Machine-learning estimates, not calculations

crystal; theory; work of separation [J/m²]
AgI(110) (F-43m) with a KZnF3(110) (Pm-3m) overlayer; ML-r²SCAN+rVV10; 0.3